Within ML-r²SCAN, La2NiIrAl4 [Amm2, #38] is found to have a daylight through a 10 nm film of 25.8 %.
Rh2IrS4 [P2_1, #4] was studied in ML-r²SCAN+rVV10, where its daylight through a 10 nm film equals 23.9 %.
La6Sc8In3Ir3 [Fmm2, #42] was studied in ML-r²SCAN, where its daylight through a 10 nm film equals 26.7 %.
Within ML-r²SCAN, Sm2CoSn6 [Cmmm] is found to have a daylight through a 10 nm film of 21.1 %.
Ag2AuSn [Pmm2, #25] was studied in ML-r²SCAN, where its daylight through a 10 nm film equals 24.3 %.
Within ML-r²SCAN, Ca2PtAl4Si3 [P-4m2, #115] is found to have a daylight through a 10 nm film of 21.1 %.
Within ML-r²SCAN, CaCu2Y3 [P6/mmm] is found to have a daylight through a 10 nm film of 40.3 %.
LaRh6P4 [P-6m2, #187] was studied in ML-r²SCAN, where its daylight through a 10 nm film equals 21.0 %.
Within ML-r²SCAN, Ta6Fe10NiB3 [P4/mbm] is found to have a daylight through a 10 nm film of 14.5 %.
Within ML-r²SCAN, La2BSb2 [I4/mmm, #139] is found to have a daylight through a 10 nm film of 36.5 %.
SrHgAl2 [P4/m] was studied in ML-r²SCAN+rVV10, where its daylight through a 10 nm film equals 17.3 %.
Within ML-r²SCAN, SrZrIr2N2 [Pbca, #61] is found to have a daylight through a 10 nm film of 42.4 %.
Mg2GaAl6 [P42/mnm] was studied in ML-r²SCAN, where its daylight through a 10 nm film equals 8.54 %.
Within ML-r²SCAN, Co4NiC2 [Cmcm] is found to have a daylight through a 10 nm film of 21.5 %.
Within ML-r²SCAN, La2AgAl4Zr3 [P-4m2, #115] is found to have a daylight through a 10 nm film of 23.9 %.
Within ML-r²SCAN, ZrNiRhGaP [P4/nmm] is found to have a daylight through a 10 nm film of 23.8 %.
Within ML-r²SCAN, Sr2PtGe3 [Pmm2] is found to have a daylight through a 10 nm film of 32.6 %.
Within ML-r²SCAN, Sr3Ga3B [C2/m, #12] is found to have a daylight through a 10 nm film of 35.9 %.
Within ML-r²SCAN+rVV10, Sn2LuTe4 [P2_1/c, #14] is found to have a daylight through a 10 nm film of 29.3 %.
Within ML-r²SCAN+rVV10, CaMgSiBi [P4/m, #83] is found to have a daylight through a 10 nm film of 27.7 %.
Within ML-r²SCAN, FeTi2Al4 [I4/mmm, #139] is found to have a daylight through a 10 nm film of 23.3 %.
SrMgPt2Ga2 [P-3m1, #164] was studied in ML-r²SCAN, where its daylight through a 10 nm film equals 39.6 %.
Within ML-r²SCAN, Ca2Hf2TaTiAu4 [I-4m2, #119] is found to have a daylight through a 10 nm film of 28.9 %.
BaNbZn2Pt7 [P2_13, #198] was studied in ML-r²SCAN, where its daylight through a 10 nm film equals 15.8 %.
LaYGa6 [P4/mmm] was studied in ML-r²SCAN, where its daylight through a 10 nm film equals 14.3 %.
Ni10GeTePd2 [Pmc21] was studied in ML-r²SCAN, where its daylight through a 10 nm film equals 23.7 %.
Within ML-r²SCAN, Li9Sn2As2Rh6 [I4/mmm] is found to have a daylight through a 10 nm film of 35.6 %.
Within ML-r²SCAN, Ti3V3Ga6Ru [C2, #5] is found to have a daylight through a 10 nm film of 21.0 %.
BaNi2P4 [Immm] was studied in ML-r²SCAN, where its daylight through a 10 nm film equals 35.2 %.
BaLaSiPd [R3, #146] was studied in ML-r²SCAN+rVV10, where its daylight through a 10 nm film equals 33.6 %.
Within ML-r²SCAN, Au3In2Sb2 [P-1, #2] is found to have a daylight through a 10 nm film of 17.4 %.
Within ML-r²SCAN, La8MgV2 [C2/m, #12] is found to have a daylight through a 10 nm film of 20.0 %.